Properties predicted by machine learning

formula & symmetry & system & method & remark & result \\
\hline
TiVFe6 & P4/mmm & (201) surface & ML-r²SCAN & - & surface energy 2.6 J/m^2 \\
tetragonal Ba$_3$TiO$_5$ & I4/mcm & - & ML-GW (G0W0 from r²SCAN) & - & estimated band gap E$_g$ 4.9 eV \\
rhombohedral Bi$_3$O$_4$ & R-3m & - & ML-PBEsol + SOC & - & electrical resistivity at 300 K 64 micro-ohm cm \\
cubic NaBr(100) grown on orthorhombic Sr$_2$In$_2$O$_5$(100) & - & - & ML-r²SCAN+rVV10 with HSE06 band edges & - & E$_v$(NaBr) - E$_v$(Sr$_2$In$_2$O$_5$) -2.1 eV \\
cubic Si$_3$P$_4$ & P-43m & Se-on-P substitution (Se$_{P}$) & ML-HSE06 & further charges may be stable & transition level ε(+/0) measured from the VBM 0.9 eV \\
cubic TiW(110) [bcc (110)] on tetragonal Sr$_4$P$_2$O(001) & - & - & ML-r²SCAN+rVV10 with HSE06 band edges & this method failed a lab check & n-type SBH -0.1 eV \\
crystalline Mo$_3$WC$_4$ deposited on a-HfO$_2$, with 2 O/nm² at the interface & - & - & ML-r²SCAN & a learned potential made the glass; this method failed a lab check & WF_eff 4.9 eV \\
ZnZr4N3 & P63/mmc & (11-24) surface & ML-r²SCAN & - & surface energy 1.8 J/m^2 \\
(100) cubic BaO surface & Fm-3m & - & ML-r²SCAN & - & ionisation energy 3.1 eV \\
orthorhombic FePdPt$_2$O$_6$ & Cmmm & - & ML-r²SCAN+U and HSE06 & - & ε$_s$ 12 \\
C10H12Pd2N10O2 & P21/c & - & ML-r²SCAN+rVV10 & - & estimated band gap E$_g$ 1.9 eV \\
tetragonal Li$_{13}$Ti$_3$Mn$_2$Si$_{10}$HF$_{10}$ & P4mm & - & ML-r²SCAN & - & shear modulus G 68 GPa \\
monoclinic N$_{16}$H$_{14}$S$_4$ & P2$_1$/c & - & ML-r²SCAN+rVV10 & - & conduction-band effective mass 6 m_e \\
cubic ScCoIrIn & F-43m & - & ML-r²SCAN & without LO-TO splitting & top zone-centre optical mode 241 cm-1 \\
monoclinic CdHfO$_3$ & C2/c & V$_{O}$ migration, path: the easiest & ML-r²SCAN on a learned potential's paths & - & activation energy for migration 0.7 eV \\
LuSi on c-BN(001) & - & - & ML-r²SCAN with HSE06 band edges & this method failed a lab check & n-type SBH 3.4 eV \\